At the ML-r2SCAN meta-GGA level, Zr3Ti4AlGe4N4 (Fd-3m) shows a predicted energy band gap of 0.0 eV.